Surrogate-model predictions

Ni₅Ge₃ (110) (C2) on a ZrS₂ (0001) (P3̄m1) substrate / ML-r2SCAN+rVV10 (remark: this method failed a lab check: work of separation) / W_sep 1.05 J/m²
Rh₂P (110) (Fm3̄m) on a TiAl (110) (P4/mmm) substrate / ML-r2SCAN+rVV10 / W_sep 3.77 J/m²
SrRuO₃ (100) (Pnma) on a PtSe₂ (0001) (P3̄m1) substrate / ML-r2SCAN+rVV10 / W_sep 0.92 J/m²
Ce(111) on Si-ended CoSi(111) (FeSi structure) / ML-r2SCAN+rVV10 (remark: this method has passed no lab check, and failed one on pairs that react) / W_sep 3.61 J/m²
Ti₃AlC₂ (0001) (P6₃/mmc) on a SiS₂ (010) (Ibam) substrate / ML-r2SCAN+rVV10 (remark: this method failed a lab check: work of separation) / W_sep 2.78 J/m²
ThNi₂ (0001) (P6/mmm) on a Ti₂N (111) (P4₂/mnm) substrate / ML-r2SCAN+rVV10 / W_sep 4.27 J/m²
Fd-3m PrMg2(110) on Pnma ZrPtGe(100) / ML-r2SCAN+rVV10 / W_sep 2.93 J/m²
Cr₅B₃ (112) (I4/mcm) on an Y₃TaO₇ (110) (C222₁) substrate / ML-r2SCAN+rVV10 (remark: this method failed a lab check: work of separation) / W_sep 2.85 J/m²